Task: estimate the ML-r²SCAN result for the AlNb5Ti6 (001) surface (Immm).
Answer: specific surface energy 2.0 J/m²

Q: What does ML-r²SCAN give for the Nb5Se3 (01-18) surface (R3m)?
A: The specific surface energy is 1.0 J/m².

Q: What does ML-r²SCAN give for the Pt3Ta (032) surface (Pmmn)?
A: The specific surface energy is 2.2 J/m².

Task: estimate the ML-r2SCAN+rVV10 result for the (100) surface of Er6YS8 (Fm-3m).
Answer: specific surface energy 0.9 J/m²

Q: What does ML-r²SCAN give for the SnBiBa3O4 (001) surface (P4mm)?
A: The specific surface energy is 0.4 J/m².

Q: What does ML-r2SCAN+rVV10 give for the Al3ScC3 (102) surface (Pnma)?
A: The specific surface energy is 2.3 J/m².

Task: estimate the ML-r²SCAN result for the (111) surface of Ca4Lu2Mn3Sn9 (C2).
Answer: specific surface energy 0.8 J/m²

Q: What does ML-r²SCAN give for the V2Cu5TlO12 (111) surface (Pn-3)?
A: The specific surface energy is 0.8 J/m².

Q: What does ML-r²SCAN give for the orthorhombic perovskite lanthanum manganite (121) surface?
A: The specific surface energy is 1.1 J/m².

Q: What does ML-r2SCAN+rVV10 give for the Bi2Yb2Ba2RbCs3Sb2 (22-1) surface (C2/c)?
A: The specific surface energy is 0.4 J/m².

Task: estimate the ML-r²SCAN result for the Zn2PdSr2 (001) surface (Amm2).
Answer: specific surface energy 0.5 J/m²

Task: estimate the ML-r²SCAN result for the Cu2Sc2Li3Ra4SbO13 (01-2) surface (P-1).
Answer: specific surface energy 0.9 J/m²